Machine-learning estimates, not calculations

Crystal  Method  Remark  Result
monoclinic Nb2Se3(10-1)/hexagonal BaAgSb(0001) stack  surrogate r2SCAN+rVV10  this method failed a lab check: work of separation  work of separation per unit area 0.63 J/m2
cubic palladium(110)/cubic lithium bromide (100) stack  surrogate r2SCAN+rVV10  this method failed a lab check: work of separation  work of separation per unit area 0.85 J/m2
interface between nickel(001) and lithium phosphate (010) (lithiophosphate structure)  surrogate r2SCAN+rVV10  this method failed a lab check: a work of adhesion's change between two substrates  interface separation energy 0.91 J/m2
Pmmn Cu3Sn(001) on Fm-3m ScSe(100)  surrogate r2SCAN+rVV10  -  work of separation per unit area 1.14 J/m2
cubic Mo3Ga(111)/cubic hafnium oxide (111) stack  surrogate r2SCAN+rVV10  this method failed a lab check: work of separation  work of separation per unit area 1.89 J/m2
cubic Mo3Al2C(100)/cubic Nb3Al2C(100) stack  surrogate r2SCAN+rVV10  -  work of separation per unit area 4.9 J/m2
orthorhombic lanthanum indate (110)/trigonal germanium dioxide (10-10) stack  surrogate r2SCAN+rVV10  -  work of separation per unit area 2.11 J/m2
cubic actinium(111)/cubic ScPd3(110) stack  surrogate r2SCAN+rVV10  -  work of separation per unit area 3.44 J/m2
Pm-3m NdCd(110) on Fm-3m InTe(110)  surrogate r2SCAN+rVV10  -  work of separation per unit area 1.55 J/m2
interface between lithium(110) and diniobium carbide (0001) (anti-CdI2 structure)  surrogate r2SCAN+rVV10  this method has passed no lab check, and failed one on pairs that react  interface separation energy 2.29 J/m2
P63mc MoN(11-20) on Pnnm Pd2B(101)  surrogate r2SCAN+rVV10  -  work of separation per unit area 3.5 J/m2
cubic SrHg(110)/tungsten(100) (Pm-3n) stack  surrogate r2SCAN+rVV10  -  work of separation per unit area 2.4 J/m2
tetragonal Pd4Se(110)/orthorhombic lanthanum gallate (100) stack  surrogate r2SCAN+rVV10  this method failed a lab check: work of separation  work of separation per unit area 1.61 J/m2
cubic silicon(110)/orthorhombic disilicon dinitride oxide (100) stack  surrogate r2SCAN+rVV10  -  work of separation per unit area 3 J/m2
cubic V3Ge(111)/cubic LaMg(111) stack  surrogate r2SCAN+rVV10  -  work of separation per unit area 2.52 J/m2
interface between tin(100) and palladium silicide (0001) (Fe2P structure)  surrogate r2SCAN+rVV10  this method has passed no lab check, and failed one on pairs that react  interface separation energy 2.01 J/m2
hexagonal tantalum disilicide (10-11)/cubic gallium nitride (110) stack  surrogate r2SCAN+rVV10  this method failed a lab check: work of separation  work of separation per unit area 2.31 J/m2
hexagonal cobalt(0001)/rhombohedral Sr3P2O8(0001) stack  surrogate r2SCAN+rVV10  this method failed a lab check: work of separation  work of separation per unit area 0.52 J/m2
hexagonal cobalt(10-10)/cubic Co2MnSi(111) stack  surrogate r2SCAN+rVV10  -  work of separation per unit area 4.49 J/m2
I-42d CuInSe2(101) on I4/mcm TlSe(100)  surrogate r2SCAN+rVV10  -  work of separation per unit area 0.48 J/m2
cubic cesium(100)/orthorhombic copper diselenide (101) stack  surrogate r2SCAN+rVV10  -  work of separation per unit area 1.41 J/m2
cubic gold(111)/rhombohedral manganese titanate (0001) stack  surrogate r2SCAN+rVV10  this method failed a lab check: work of separation  work of separation per unit area 0.99 J/m2
cubic aluminum phosphide (100)/orthorhombic calcium orthogermanate (010) stack  surrogate r2SCAN+rVV10  -  work of separation per unit area 1.76 J/m2
C2/m SrBi2O4(100) on I-42d CuInTe2(110)  surrogate r2SCAN+rVV10  -  work of separation per unit area 0.39 J/m2
orthorhombic YGe(001)/hexagonal zinc oxide (11-20) stack  surrogate r2SCAN+rVV10  this method failed a lab check: work of separation  work of separation per unit area 1.91 J/m2
rhombohedral GST124(0001)/rhombohedral calcium uranate (01-12) stack  surrogate r2SCAN+rVV10  -  work of separation per unit area 0.25 J/m2
orthorhombic Pt2Ge3(100)/cubic gold(100) stack  surrogate r2SCAN+rVV10  -  work of separation per unit area 2.59 J/m2
cubic zinc aluminate (110)/cubic sodium bromide (110) stack  surrogate r2SCAN+rVV10  -  work of separation per unit area 0.71 J/m2
hexagonal osmium(0001)/rhombohedral Bi3Se4(0001) stack  surrogate r2SCAN+rVV10  -  work of separation per unit area 2.3 J/m2
P-62m Pd2Si(0001) on Pm-3n V3Si(111)  surrogate r2SCAN+rVV10  -  work of separation per unit area 4.7 J/m2
Fd-3m C(110) on F-43m LuNiSb(110)  surrogate r2SCAN+rVV10  -  work of separation per unit area 3.16 J/m2
cubic Ti3InN(100)/orthorhombic phosphorus pentoxide (100) stack  surrogate r2SCAN+rVV10  this method failed a lab check: work of separation  work of separation per unit area 0.6 J/m2